In₃Mo₂Zr₄C₃ [C2/c], (010) surface plane
functional: ML-PBEsol
WF: 3.76 eV

CaFeO3 [Pnma]
functional: ML-r2SCAN+U
direction-averaged coefficient of linear thermal expansion (CLTE) at 300 K: 11.7 ppm/°C